Calculated results with some random noise added

Formula, System, Method, +1/0 thermodynamic level below the CBM [eV]
"Hf0.5Zr0.5O2 in hafnia's polar orthorhombic form, with Hf and Zr in alternate (001) planes", Sc_Hf-W_Hf pair, approximate HSE06, 2.59